Calculated results with some random noise added

monoclinic ZrHfO4 [Pc], O self-interstitial, ordered mixed crystal by approximate HSE06 -> (0/2-) charge transition level above the VBM 2.2 eV
monoclinic ZrO2, vacancy–Ca defect pair (V_O–Ca_Zr) by approximate HSE06 -> (-/2-) charge transition level above the VBM 5.25 eV